non-crystalline Al0.71Sn0.29O0.71N0.63 / ML-r²SCAN+rVV10 (remark: a learned potential made the glass) / cation coordination number (mean): 4.59